Surrogate-model predictions

| formula | method | remark | work of separation [J/m²] |
|---|---|---|---|
| Fd-3m NdPt2(111) on P3121 GeO2(10-10) | ML-r2SCAN+rVV10 | this method failed a lab check: work of separation | 3.8 |
| rhombohedral LaAlO₃(01-12) covered by β-Co(110) | ML-r2SCAN+rVV10 | this method failed a lab check: work of separation | 1.4 |
| tetragonal InGaAs₂(100) [zincblende (110)] covered by rock-salt NbN(100) | ML-r2SCAN+rVV10 | this method failed a lab check: work of separation | 1.1 |
| hexagonal WS₂(0001) covered by β-DyH₂(111) | ML-r2SCAN+rVV10 | this method failed a lab check: work of separation | 0.8 |
| orthorhombic SiSe₂(100) covered by cubic MgAl₂O₄(111) | ML-r2SCAN+rVV10 | - | 0.6 |
| Pnma Cr3C(011) on Cmcm ScSi(111) | ML-r2SCAN+rVV10 | - | 3.9 |
| O-ended PdCoO₂(0001) with a Re(0001) overlayer | ML-r2SCAN+rVV10 | this method has passed no lab check, and failed one on pairs that react | 3.9 |
| Fm-3m TbAs(100) on P63/mmc AgAlO2(10-10) | ML-r2SCAN+rVV10 | this method failed a lab check: work of separation | 1 |
| W₂B(101) with a V(110) overlayer | ML-r2SCAN+rVV10 | this method has passed no lab check, and failed one on pairs that react | 5.7 |
| marcasite-type NiSb₂(010) covered by B2 TmTl(100) | ML-r2SCAN+rVV10 | - | 2.5 |
| hexagonal MoS₂(0001) covered by orthorhombic RuAs₂(001) | ML-r2SCAN+rVV10 | - | 0.8 |
| monoclinic XeF₄(10-2) covered by orthorhombic LaScO₃(100) | ML-r2SCAN+rVV10 | - | 2.6 |
| cubic ZrRu(110) covered by cubic TiW(111) [bcc (111)] | ML-r2SCAN+rVV10 | - | 3.8 |
| Cd(0001) on Mg-ended KMgF3(001) (cubic perovskite structure) | ML-r2SCAN+rVV10 | this method failed a lab check: a work of adhesion's change between two substrates | 0.3 |
| Pnma PdGe(011) on Pnna BiTaO4(010) | ML-r2SCAN+rVV10 | this method failed a lab check: work of separation | 0.9 |
| trigonal BaMg₂As₂(0001) covered by NaCl-type InTe(111) | ML-r2SCAN+rVV10 | this method failed a lab check: work of separation | 0.7 |
| Fm-3m LuS(100) on Fm-3m Al(100) | ML-r2SCAN+rVV10 | - | 1.4 |
| tetragonal BaNb₇O₉(001) covered by face-centered cubic Al(100) | ML-r2SCAN+rVV10 | - | 1.1 |
| 1:2 ordered perovskite Ba₃MgNb₂O₉(11-20) covered by orthorhombic Sr₂SnS₄(100) | ML-r2SCAN+rVV10 | - | 1.1 |
| rhombohedral MgPSe₃(0001) covered by rhombohedral MoS₂(0001) | ML-r2SCAN+rVV10 | - | 0.3 |
| P41212 TeO2(110) on P21/m Zn3Mo2O9(001) | ML-r2SCAN+rVV10 | - | 0.9 |
| cubic YN(100) covered by orthorhombic InSbS₃(001) | ML-r2SCAN+rVV10 | - | 0.7 |
| Ta-ended Ta₂B(001) with a Pd(001) overlayer | ML-r2SCAN+rVV10 | this method has passed no lab check, and failed one on pairs that react | 5.5 |
| fcc Cu(110) covered by NaCl-type PaN(111) | ML-r2SCAN+rVV10 | - | 3.3 |